Approximate values from a learned model for possibly hypothetical materials (not simulated directly):

Compound & Method & Remark & Conduction-band edge of the second layer above that of the first layer [eV] \\
\hline
In$_{0.3125}$Al$_{0.1875}$Ga$_{0.5}$P/Zn$_{0.3125}$Cd$_{0.1875}$Mg$_{0.5}$Se heterojunction grown on InP(001) & ML-HSE06+SOC & this method failed a lab check & -0.02 \\